Estimates for ideal, clean interfaces

## P6₃/mmc NiSb (101̄1) on a P6/mmm ThNi₂ (101̄0) substrate
surrogate r2SCAN+rVV10 results
interface separation energy: 3.1 J/m^2

## P4mm PbTiO₃ (100) on a F4̄3m ZnSe (100) substrate
surrogate r2SCAN+rVV10 results
interface separation energy: 1.1 J/m^2